PdCoO2 on c-BN(001) by ML-DFT-r2SCAN -> energy per unit interface area -1.91 J/m²
Sm on InGaP2(110) by ML-DFT-r2SCAN -> energy per unit interface area -3.41 J/m²
AlN (0001) with a HfAl3 overlayer by ML-DFT-r2SCAN -> energy per unit interface area 1.94 J/m²
α-Ga2O3 (0001) with a C49-VGe2 overlayer by ML-DFT-r2SCAN -> energy per unit interface area 0.94 J/m²